Estimates, from a fitted model

ML-estimated formation enthalpy [eV/atom]:
Zn2O3 is -1.26
Mn4Bi6Te2Se17 is -0.42
BiTe2CdBr is -0.46
CePSe is -1.67
NaF3 is -1.47
GdAsSe4 is -0.91
Li2CdHg4Te6 is -0.43
B2Cd3 is 0.07
NaTlTe is -0.60
Ga3Te2 is -0.35
tungsten triselenide is -0.35
Ba2RhBr7 is -1.74
MgAs2O6 is -1.90
AgPrRb2Cl6 is -2.13
Dy0.98La0.02CoO2.985 is -2.65
Sr13Si4 is -0.30
CuReO4 (I41/a) is -1.35
HfGe2O6 is -2.61
Cs2KGdCl6 is -2.48
scandium(II) fluoride is -3.69
Li13Ge4 (Pbam, #55) is -0.36
KCdBr3 (P63/mmc, #194) is -1.48
lanthanum dysprosium oxide is -3.83
Cs0.96K0.04ReO4 is -1.93
Sc2N is -1.49
Ti6CuO13 is -3.05
Rh2Hf9Ge8 is -0.84
zirconium monogermanide is -0.92
Dy2Te3Ge5 is -0.69
CaTaC2 is -0.44
NiO3 is -0.46
O3Ga is -1.22